Estimated by a model fitted to DFT

1. NbRh3(111)/ZrRh3(111): ML-estimated r2SCAN+rVV10 ideal work of separation 5.51 J/m^2